Surrogate-model predictions

## alpha-quartz SiO2 (space group P3221), complex of B on the Si site and a missing Si atom
ML-estimated HSE06 results
remark: shallow levels aren't counted
transition level above valence band (-1/-2): 4.82 eV

## zinc-blende InP, Ga_P-Sn_In pair
estimated HSE06 results
remark: shallow levels aren't counted
0/-1 charge-state transition energy above the VBM: 0.81 eV

## theta-Al2O3, 1NN complex of the Ti-on-Al substitution with a single Ge atom replacing Al
ML-HSE06 results
remark: shallow levels aren't counted
position of the +2/+1 level above the VBM: 3.07 eV

## 4H-SiC, gallium replacing a silicon atom paired with a chlorine atom at an interstitial site
estimated HSE06 results
remark: shallow levels aren't counted
0/-2 thermodynamic level (from VBM): 2.88 eV